According to ML-r2SCAN+rVV10 with HSE06 band edges, Fm-3m YB12(111) on F-43m CuBr(111)A (remark: this method failed a lab check) has an Ec − EF at the interface of 1.45 eV.
According to ML-r2SCAN+rVV10 with HSE06 band edges, the cubic HfRu(100)/tetragonal AlInAs2(100) [zincblende (110)] interface (remark: this method failed a lab check) has an Ec − EF at the interface of 0.65 eV.
According to ML-r2SCAN+rVV10 with HSE06 band edges, the orthorhombic NiGe(011)/cubic BaSnO3(100) interface (remark: this method failed a lab check) has an Ec − EF at the interface of -0.29 eV.
According to ML-r2SCAN+rVV10 with HSE06 band edges, the tetragonal TaO2(100)/tetragonal Sr2ZnN2(110) interface (remark: this method failed a lab check) has an Ec − EF at the interface of 0.30 eV.
According to ML-r2SCAN+rVV10 with HSE06 band edges, the tetragonal TiAl(101)/GaSe(0001) [P6_3/mmc] interface (remark: this method failed a lab check) has an Ec − EF at the interface of 0.70 eV.
At the ML-r2SCAN+rVV10 with HSE06 band edges level, Pnma ZrGe(110) on P21/c Ba3As14(010) (remark: this method failed a lab check) shows an Ec − EF at the interface of 0.87 eV.
At the ML-r2SCAN+rVV10 with HSE06 band edges level, the cubic ScSe(100)/tetragonal BaSrTi2O6(110) [perovskite (100)] interface (remark: this method failed a lab check) shows an Ec − EF at the interface of 0.04 eV.
According to ML-r2SCAN+rVV10 with HSE06 band edges, the cubic YP(100)/hexagonal CaTa4O11(10-12) interface (remark: this method failed a lab check) has an Ec − EF at the interface of 1.22 eV.
According to ML-r2SCAN+rVV10 with HSE06 band edges, the rhombohedral PtTe(0001)/zircon-type HfSiO4(100) interface (remark: this method failed a lab check) has an Ec − EF at the interface of 3.10 eV.
According to ML-r2SCAN+rVV10 with HSE06 band edges, the cubic YB12(100)/orthorhombic BaCO3(101) interface (remark: this method failed a lab check) has an Ec − EF at the interface of 2.10 eV.
At the ML-r2SCAN+rVV10 with HSE06 band edges level, the hexagonal Ta4AlC3(0001)/cubic C(100) interface (remark: this method failed a lab check) shows an Ec − EF at the interface of 4.23 eV.
According to ML-r2SCAN+rVV10 with HSE06 band edges, the rutile-type IrO2(100)/bixbyite Ho2O3(110) interface (remark: this method failed a lab check; 4f levels left out) has an Ec − EF at the interface of 3.18 eV.
At the ML-r2SCAN+rVV10 with HSE06 band edges level, Im-3m W(100) on R3c LiTaO3(11-20) (remark: this method failed a lab check) shows an Ec − EF at the interface of 1.06 eV.
At the ML-r2SCAN+rVV10 with HSE06 band edges level, Pmmn RuB2(001) on P63/mmc MoS2(0001) (remark: this method failed a lab check) shows an Ec − EF at the interface of 0.43 eV.
At the ML-r2SCAN+rVV10 with HSE06 band edges level, the hexagonal Zn(0001)/tetragonal MnO2(110) interface (remark: this method failed a lab check) shows an Ec − EF at the interface of 0.32 eV.
At the ML-r2SCAN+rVV10 with HSE06 band edges level, the orthorhombic TiGe2(111)/SiC(110) [F-43m] interface (remark: this method failed a lab check) shows an Ec − EF at the interface of 0.50 eV.
At the ML-r2SCAN+rVV10 with HSE06 band edges level, the rock-salt NbN(100)/trigonal CaMg2As2(0001) interface (remark: this method failed a lab check) shows an Ec − EF at the interface of 0.74 eV.
According to ML-r2SCAN+rVV10 with HSE06 band edges, the 3C-Ag(111)/M'-type GdTaO4(010) interface (remark: this method failed a lab check; 4f levels left out) has an Ec − EF at the interface of 1.08 eV.
According to ML-r2SCAN+rVV10 with HSE06 band edges, the cubic ThN(111)/α-GaGeTe(0001) interface (remark: this method failed a lab check) has an Ec − EF at the interface of 0.57 eV.
At the ML-r2SCAN+rVV10 with HSE06 band edges level, Fm-3m Ag(100) on R-3m Sb2Te3(0001) (remark: this method failed a lab check) shows an Ec − EF at the interface of -0.32 eV.
According to ML-r2SCAN+rVV10 with HSE06 band edges, the cubic NdSe(100)/orthorhombic P2O5(100) interface (remark: this method failed a lab check; 4f levels left out) has an Ec − EF at the interface of 0.59 eV.
According to ML-r2SCAN+rVV10 with HSE06 band edges, P-6m2 LiPd(10-11) on Pnma BaCu2S2(100) (remark: this method failed a lab check) has an Ec − EF at the interface of 0.95 eV.
At the ML-r2SCAN+rVV10 with HSE06 band edges level, the cubic MgAu(100)/orthorhombic Cu2ZnSiS4(010) interface (remark: this method failed a lab check) shows an Ec − EF at the interface of 1.07 eV.
At the ML-r2SCAN+rVV10 with HSE06 band edges level, the tetragonal MoO2(101)/trigonal SrMg2As2(0001) interface, lattice match 2 (remark: this method failed a lab check) shows an Ec − EF at the interface of 0.97 eV.
At the ML-r2SCAN+rVV10 with HSE06 band edges level, the trigonal Ta2C(0001)/cubic BAs(110) interface (remark: this method failed a lab check) shows an Ec − EF at the interface of 1.15 eV.
At the ML-r2SCAN+rVV10 with HSE06 band edges level, the face-centered cubic Al(110)/tetragonal ScVO4(101) interface (remark: this method failed a lab check) shows an Ec − EF at the interface of 0.25 eV.
At the ML-r2SCAN+rVV10 with HSE06 band edges level, the cubic TiN(100)/tetragonal ZnGeP2(100) interface (remark: this method failed a lab check) shows an Ec − EF at the interface of 1.21 eV.
According to ML-r2SCAN+rVV10 with HSE06 band edges, the cubic SrHg(110)/trigonal SrZn2P2(10-11) interface (remark: this method failed a lab check) has an Ec − EF at the interface of 0.54 eV.
At the ML-r2SCAN+rVV10 with HSE06 band edges level, P63/mmc La(0001) on P63/mmc K3As(10-10), fit 2 (remark: this method failed a lab check) shows an Ec − EF at the interface of -0.23 eV.
According to ML-r2SCAN+rVV10 with HSE06 band edges, C2/m Ni3Sn4(20-1) on F-43m BP(110) (remark: this method failed a lab check) has an Ec − EF at the interface of 1.33 eV.
At the ML-r2SCAN+rVV10 with HSE06 band edges level, Fm-3m Ag(100) on F-43m AlP(100), fit 2 (remark: this method failed a lab check) shows an Ec − EF at the interface of 0.92 eV.
According to ML-r2SCAN+rVV10 with HSE06 band edges, P213 RhSi(100) on P63/mmc K3Bi(0001) (remark: this method failed a lab check) has an Ec − EF at the interface of -0.23 eV.